A fitted model's guesses for real and hypothetical materials (not simulated directly):

We ran ML-r2SCAN on the Ca2In/AlGaSb2(001) contact and found that its interface energy is -1.05 J/m^2.

We ran ML-r2SCAN on the AuPb2/Si(111) contact, with Pt segregation and found that its interface energy is 0.14 J/m^2.